Neural-network predictions for known or invented materials.

With ML-r²SCAN+U, we obtain for TiWO2(PO4)2 in P21/c a bulk modulus K of 64 GPa. Calculations on Dy3Al2 in P42/mnm with ML-r²SCAN yield a bulk modulus K of 61 GPa.